Approximate values from a learned model for materials that may not exist:

Compound  Space group  Method  Vibrational free energy (1000 K) [meV/atom]
CuSi3AgS7  P-1  ML-r2SCAN+rVV10  -316
NiSnSb  P2$_1$/c  ML-r2SCAN+rVV10  -432